Estimates for ideal, clean interfaces

Compound & Method & Remark & Result \\
\hline
ScTe(10-10)/FeCo(110) junction & surrogate r2SCAN+rVV10 & - & work per unit area to separate the interface into two free surfaces 1.47 J/m2 \\
Ca(111)/Al-terminated AlB2(0001) & surrogate r2SCAN+rVV10 & this method has passed no lab check, and failed one on pairs that react & reversible work per unit area to separate the interface into two free surfaces 1.53 J/m2 \\
Fm-3m ThSe(100) on Pm-3m KMgF3(100) & surrogate r2SCAN+rVV10 & this method failed a lab check: work of separation & work per unit area to separate the interface into two free surfaces 0.47 J/m2 \\
PtSb(10-11)/Tc(10-10) junction & surrogate r2SCAN+rVV10 & - & work per unit area to separate the interface into two free surfaces 3.2 J/m2 \\
P63/mmc Ta2GaC(0001) on R-3m Ca2PI(0001) & surrogate r2SCAN+rVV10 & this method failed a lab check: work of separation & work per unit area to separate the interface into two free surfaces 0.64 J/m2 \\
HfN(100)/RuSi(100) junction & surrogate r2SCAN+rVV10 & this method failed a lab check: work of separation & work per unit area to separate the interface into two free surfaces 3.66 J/m2 \\
Pm-3m ScPt3(110) on Ia-3 La2O3(110) & surrogate r2SCAN+rVV10 & this method failed a lab check: work of separation & work per unit area to separate the interface into two free surfaces 2.01 J/m2 \\
tetragonal GeO2(100)/GaP(100) junction & surrogate r2SCAN+rVV10 & - & work per unit area to separate the interface into two free surfaces 0.48 J/m2 \\
NbIr3(110)/AgInO2(01-12) junction & surrogate r2SCAN+rVV10 & this method failed a lab check: work of separation & work per unit area to separate the interface into two free surfaces 2.15 J/m2 \\
PtIn2(110)/ZnSiAs2(110) junction & surrogate r2SCAN+rVV10 & this method failed a lab check: work of separation & work per unit area to separate the interface into two free surfaces 1.23 J/m2 \\
HfIr3(111)/Ti2AlC(0001) junction & surrogate r2SCAN+rVV10 & - & work per unit area to separate the interface into two free surfaces 5.69 J/m2 \\
AgGaSe2(110)/CaO(100) junction & surrogate r2SCAN+rVV10 & - & work per unit area to separate the interface into two free surfaces 0.53 J/m2 \\